Machine-learning estimates for real and hypothetical materials (not first-principles results).

[ML-HSE06 + spin-orbit coupling] Ga0.125In0.875As/Ga0.375In0.625P heterostructure, coherently strained to (001)-oriented GaAs (remark: this method failed a lab check): VBO (In0.875Ga0.125As − In0.625Ga0.375P) = 0.72 eV
[ML-r2SCAN+rVV10] amorphous 62.6P2O5–26SiO2–11.4TeO2 (mol%) (remark: a learned potential made the glass): density = 2.78 g/cm^3
[ML-r2SCAN with HSE06's shift] amorphous Sn14Ge6Se80 (remark: a learned potential made the glass; this method failed a lab check): estimated Tauc optical gap = 1.34 eV
[ML-DFT-r2SCAN] V2AlC on Si(001): interfacial energy σ = 0.80 J/m²
[ML-DFT-r2SCAN] SnCoSbO6 (Cmmm): average lattice thermal conductivity κ_L at 300 K without isotope scattering (Boltzmann transport equation, r2SCAN) = 25.0 W/m-K
[ML-DFT-r2SCAN] amorphous 59.8Al2O3–11.1B2O3–22.2SiO2–6.8CaO (mol%) (remark: a learned potential made the glass): low-frequency dielectric constant = 7.35
[ML-DFT-r2SCAN] Y2ScZn (Imm2): ħω_p = 2.65 eV
[ML-r2SCAN+rVV10] amorphous 29Ga2O3–42.6SnO2–28.4SiO2 (mol%) (remark: a learned potential made the glass): elastic modulus (E) = 105 GPa
[ML-DFT-r2SCAN] GaWB (Imma): bulk elastic modulus = 232 GPa
[an ML model of the study of adsorption in HSE06+D4 (starting from r2SCAN's structures)] AlIn6Nb (P4/mmm), (0 0 1) face: hydrogen adsorption energy E_ads at the HSE06-D4 level = 0.06 eV
[ML-r2SCAN with HSE06 band edges] brownmillerite Al2Ca2O5, Li at the Ca position (Li_Ca), growth conditions most conducive to defect formation (remark: further charges may be stable): formation energy with the Fermi level at midgap = 0.05 eV
[ML-DFT-r2SCAN] boron in aluminum at 900 K: intergranular segregation free energy = -0.75 eV